Estimated by a model fitted to DFT

We ran ML-estimated HSE06 on the beryllium–oxygen complex (Be_{Si}–O_{Si}) in quartz (silica) (space group P3221) (remark: shallow levels aren't counted) and found that its transition level above valence band (-1/-2) is 4.26 eV.
When the hafnium–phosphorus complex (Hf_{Al}–P_{O}) in alpha-alumina is calculated with estimated HSE06 (remark: shallow levels aren't counted), the transition level above valence band (0/-1) is 7.19 eV.
When the silicon–hydrogen complex (Si_{La}–H_{i}) in A-lanthanum oxide is calculated with ML-predicted HSE06 (remark: shallow levels aren't counted), the transition level above valence band (0/-2) is 4.91 eV.
We ran ML-predicted HSE06 on W on Si's site next to a vacancy of C in 4H-SiC (space group P63mc) (remark: shallow levels aren't counted) and found that its transition level above valence band (+2/+1) is 0.91 eV.